Learned estimates of DFT results for real and hypothetical materials (not calculations):

Calculations on a-Si₂₈.₇B₈.₈Al₂.₄O₃₂.₅N₂₇.₇ with ML-r²SCAN with HSE06's shift (remark: a learned potential made the glass; this method failed a lab check) yield a predicted Tauc-plot optical bandgap of 5.17 eV.
With ML-r2SCAN, we obtain for Ir₃Rh₂NiTh₂Hf [#38] a predicted band-gap energy of 0.00 eV.
Calculations on Sn₃AuMg₆ [#11] with ML-r2SCAN yield a plasma frequency of 4.65 eV.
With ML-r²SCAN+rVV10, we obtain for KRbH₆C₂N₄O₂ [#149] (remark: without LO-TO splitting) a highest Γ-point phonon frequency of 3647 cm-1.
With ML-r2SCAN, we obtain for HfZn2 on Si(110) a specific interfacial energy of 0.46 J m⁻².
Calculations on a-Zr₁₆.₃In₈Ta₅.₂Bi₅.₂O₆₅.₃ with ML-r²SCAN with HSE06's shift (remark: a learned potential made the glass; this method failed a lab check) yield a predicted Tauc-plot optical bandgap of 4.18 eV.
Calculations on F-43m InAs(110) on P-43m Cu3NbS4(110), fit 2 with ML-r²SCAN+rVV10 with HSE06 band edges yield a valence band offset E_v(film) − E_v(substrate) of 0.74 eV.
With ML-r2SCAN, we obtain for In₃Pt₁₂Mn (001) [#123] a surface energy per unit area of 1.69 J m⁻².
Calculations on amorphous zirconium-tellurium-sulfur (19 at.% Zr, 42 at.% Te and 39 at.% S) with ML-r2SCAN (remark: a learned potential made the glass) yield an ε_s of 22.6.
Calculations on the (011) surface of Ru2Cu2Ge [Cmcm] with ML-RPBE yield an E_ads(O) from RPBE of 0.28 eV.
With ML-r2SCAN, we obtain for Sc₆AuSe₅ (001) [#12] a workfunction of 3.49 eV.
Calculations on bilayer PtSe with ML-r²SCAN+rVV10 (remark: this method failed a lab check) yield a work of adhesion of 0.582 J m⁻².
With ML-r²SCAN+rVV10, we obtain for a-Ba₂₈.₆La₁₁.₂Si₄.₉O₅₅.₃ (remark: a learned potential made the glass) a density ρ of 5.50 g/cc.
With ML-HSE06, we obtain for LiTaW3Se2S6 [P63mc] a predicted band-gap energy of 1.49 eV.
With ML-r²SCAN+rVV10, we obtain for C₃₄H₃₂CoN₆O₆ [#2] a compression modulus of 16.9 GPa.
With ML-r²SCAN+U, we obtain for RhCoV₄Ca₃O₁₂ [#4] (remark: without LO-TO splitting) a highest Γ-point phonon frequency of 728 cm-1.
With ML-r²SCAN+rVV10 with HSE06 band edges, we obtain for Cu₃Au(111) in contact with AlF₃(112̄0) a φ_Bn of 1.83 eV.
Calculations on C₆H₁₄N₈O₂ [#15] with ML-HSE06 yield a predicted band-gap energy of 5.49 eV.
With ML-r²SCAN, from the Fermi surface, we obtain for TaNi₄Ge₃ [#146] an average Drude plasma frequency of 2.66 eV.
Calculations on Sc₄LiSi₄ (100) [#62] with ML-r2SCAN yield a surface energy per unit area of 1.36 J m⁻².
With ML-r²SCAN+U, we obtain for Co₂FeSeF₁₃ [#36] a hole eff. mass of 9.6 m_0.
With ML-r²SCAN+rVV10, we obtain for Pd₃KTe₄ [#42] a compression modulus of 29.0 GPa.
Calculations on C2/c LiTa3O8(010) on P4/nmm LaCuOS(102), fit 2 with ML-r²SCAN+rVV10 (remark: this method failed a lab check) yield an interfacial work of separation of 1.25 J m⁻².
With ML-r2SCAN, we obtain for the (110) surface of CsBaF3 [Pm-3m] (from the bulk band edges) an ionisation energy of 7.11 eV.
Calculations on AuNa₇Si₄O₁₂ [#1] with ML-r2SCAN yield an ε(0) of 6.48.
Calculations on the (0001) surface of K4CdSbP [R3m] with ML-r2SCAN yield a surface energy per unit area of 0.15 J m⁻².
Calculations on a-Nb₁₅.₂Te₁₁.₇Al₄.₇O₆₈.₄ with ML-r²SCAN with HSE06's shift (remark: a learned potential made the glass; this method failed a lab check) yield a predicted Tauc-plot optical bandgap of 3.85 eV.
With ML-r²SCAN+rVV10, we obtain for Ga₂Ba₄Se₂S₅ [#127] (T = 300 K) a κ_lat without phonon-isotope scattering of 1.77 W/(m·K).
Calculations on Sr3MgGe7O18 [P21/c] with ML-HSE06 yield an ε(0) of 9.4.
Calculations on Nb₆Cs₂P₃S₆ [#189] with ML-r2SCAN yield a formation energy per atom of -1.30 eV/atom.
With ML-r²SCAN with HSE06 band edges, we obtain for lithium replacing mercury in Zn₂HgMgS₄ [#121] (remark: further charges may be stable) a (-/0) thermodynamic transition level above the valence band edge of 0.36 eV.
With ML-r2SCAN, we obtain for V2Ru5ZnNi2 [P4/mbm] a formation energy per atom of -0.13 eV/atom.